Surrogate-model predictions

| Formula | Method | Remark | Interfacial work of separation [J m⁻²] |
|---|---|---|---|
| P4/mbm Ta3B2(100) on P63/mcm Y5Ge3(10-10) | estimated r2SCAN+rVV10 | - | 3.28 |
| Cu2GeSe3(010)/Li2Te(110) | estimated r2SCAN+rVV10 | - | 0.39 |
| Au(001) bonded to TiSi-terminated Ti5Si3(10−11) | estimated r2SCAN+rVV10 | this method has passed no lab check, and failed one on pairs that react | 3.16 |
| LiH(100)/Na2O(111) | estimated r2SCAN+rVV10 | - | 0.37 |